At the ML-HSE level, Cu on Ta's site in Cu3TaS4 (space group P-43m) (remark: further charges may be stable) shows a transition level above valence band (0/-1) of 0.90 eV. According to ML-HSE, the point defect Co_{Sc} in BiScO4 (space group #65) (remark: further charges may be stable) has a transition level above valence band (0/-1) of 1.29 eV. At the ML-HSE level, the point defect As_{Se} in RbAgSe4 (space group #19) (remark: further charges may be stable) shows a transition level above valence band (0/-1) of 1.07 eV. According to ML-r²SCAN with HSE06 band edges, Nb vacancy in Nb2Te3Se8 (space group Pbam) (remark: further charges may be stable) has a transition level above valence band (0/-1) of 0.51 eV.